Surrogate-model predictions

estimated hybrid DFT (HSE06) gives the Ca–N complex (Ca_Hf–N_i) in monoclinic hafnium oxide an association energy ((Ca_Hf-N_i)′′′′′ from Ca_Hf′′ + N_i′′′, positive if bound) of -0.92 eV.

ML-hybrid DFT (HSE06) gives the Cu–Mg complex (Cu_Ga–Mg_Ga) in monoclinic gallium oxide an association energy ((Cu_Ga-Mg_Ga)• from Cu_Ga• + Mg_Ga×, positive if bound) of 0.51 eV.

ML-hybrid DFT (HSE06) predicts that the S–Cr complex (S_C–Cr_i) in 4H-silicon carbide has an association energy ((S_C-Cr_i)••• from S_C•• + Cr_i•, positive if bound) of -1.17 eV.

estimated hybrid DFT (HSE06) gives the Cl–Sc complex (Cl_O–Sc_Mg) in MgO (magnesium oxide) (No. 225) an association energy (E_F = E_v + E_g/2, positive if bound) of -0.59 eV.

ML-estimated hybrid DFT (HSE06) gives a defect pair of interstitial Li and interstitial vanadium in diamond cubic silicon an association energy (neutral defects, positive if bound) of 0.65 eV.

surrogate hybrid DFT (HSE06) gives the In–S complex (In_La–S_O) in rhombohedral lanthanum aluminate (No. 167) an association energy (n-type limit, E_F = E_c, positive if bound) of 0.64 eV.

estimated hybrid DFT (HSE06) gives Li on Ge's site next to Y on Ge's site in alpha-quartz GeO2 (P3121) an association energy ((Li_Ge-Y_Ge)′ from Li_Ge′ + Y_Ge×, positive if bound) of 2.44 eV.

ML-predicted hybrid DFT (HSE06) gives interstitial Na next to interstitial vanadium (V, which isn't a vacancy) in α-quartz SiO2 (P3221) an association energy ((Na_i-vanadium_i)′ from Na_i′ + vanadium_i×, positive if bound) of 1.18 eV.